Q: What does ML-DFT (r2SCAN) give for NbFe9Al2 in P4/mmm?
A: The resistivity times mean free path along worst axis is 34.0 ×10⁻¹⁶ Ω m².

Q: What does ML-DFT (r2SCAN) give for CrNiPt6 in P4/mmm?
A: The resistivity times mean free path along worst axis is 8.6 ×10⁻¹⁶ Ω m².

Task: estimate the ML-DFT (r2SCAN) result for PtZn3 in I4/mmm.
Answer: resistivity times mean free path along worst axis 13.6 ×10⁻¹⁶ Ω m²

Task: estimate the ML-DFT (r2SCAN) result for TaTi5CoPt3Au2 in P-4m2.
Answer: resistivity times mean free path along worst axis 33.9 ×10⁻¹⁶ Ω m²

Q: What does ML-DFT (r2SCAN) give for La2TiIr4Ge3 in P-4m2?
A: The resistivity times mean free path along worst axis is 47.1 ×10⁻¹⁶ Ω m².

Q: What does ML-DFT (r2SCAN) give for InW6Mo5 in Immm?
A: The resistivity times mean free path along worst axis is 17.2 ×10⁻¹⁶ Ω m².

Q: What does ML-DFT (r2SCAN) give for Cr3N2 in R-3c?
A: The resistivity times mean free path along worst axis is 39.2 ×10⁻¹⁶ Ω m².

Q: What does ML-DFT (r2SCAN) give for chalcopyrite TlCuTe2?
A: The resistivity times mean free path along worst axis is 522 ×10⁻¹⁶ Ω m².

Q: What does ML-DFT (r2SCAN) give for Rh2FeIr in P4/mmm?
A: The resistivity times mean free path along worst axis is 13.8 ×10⁻¹⁶ Ω m².

Task: estimate the ML-DFT (r2SCAN) result for Ti2NiAs5 in Pnma.
Answer: resistivity times mean free path along worst axis 82 ×10⁻¹⁶ Ω m²

Task: estimate the ML-r2SCAN+rVV10 result for K4Ag3Cl10 in I4/mmm.
Answer: resistivity times mean free path along worst axis 246 ×10⁻¹⁶ Ω m²

Task: estimate the ML-DFT (r2SCAN) result for Mg2Ti3Ni2Au in Cmmm.
Answer: resistivity times mean free path along worst axis 30.2 ×10⁻¹⁶ Ω m²

Task: estimate the ML-DFT (r2SCAN) result for Au5Ga3 in C2/m.
Answer: resistivity times mean free path along worst axis 17.9 ×10⁻¹⁶ Ω m²

Q: What does ML-DFT (r2SCAN) give for Zr4GaGe in P4/mcc?
A: The resistivity times mean free path along worst axis is 18.8 ×10⁻¹⁶ Ω m².

Task: estimate the ML-DFT (r2SCAN) result for Ta3TiZn in I4mm.
Answer: resistivity times mean free path along worst axis 24.7 ×10⁻¹⁶ Ω m²

Q: What does ML-DFT (r2SCAN) give for Hf3HgIrPd in P3m1?
A: The resistivity times mean free path along worst axis is 24.7 ×10⁻¹⁶ Ω m².

Task: estimate the ML-DFT (r2SCAN) result for La2V2Ga10Pt3 in Fmm2.
Answer: resistivity times mean free path along worst axis 65 ×10⁻¹⁶ Ω m²

Task: estimate the ML-DFT (r2SCAN) result for HfTi3Al4W in P-3m1.
Answer: resistivity times mean free path along worst axis 22.2 ×10⁻¹⁶ Ω m²

Task: estimate the ML-r2SCAN+U result for Dy3MnCr3BiO15 in Cmcm.
Answer: resistivity times mean free path along worst axis 206 ×10⁻¹⁶ Ω m²

Task: estimate the ML-DFT (r2SCAN) result for LaMgRhIn3 in Pmma.
Answer: resistivity times mean free path along worst axis 27.8 ×10⁻¹⁶ Ω m²

Task: estimate the ML-DFT (r2SCAN) result for BaAgSn3BiPt7 in P21/m.
Answer: resistivity times mean free path along worst axis 44.0 ×10⁻¹⁶ Ω m²

Task: estimate the ML-DFT (r2SCAN) result for Fe2Ga2Cu3 in C2/m.
Answer: resistivity times mean free path along worst axis 20.3 ×10⁻¹⁶ Ω m²

Task: estimate the ML-DFT (r2SCAN) result for Ca2ScAu2 in Immm.
Answer: resistivity times mean free path along worst axis 32.3 ×10⁻¹⁶ Ω m²

Task: estimate the ML-r2SCAN+rVV10 result for Ba2GaTcPt2 in Pma2.
Answer: resistivity times mean free path along worst axis 106 ×10⁻¹⁶ Ω m²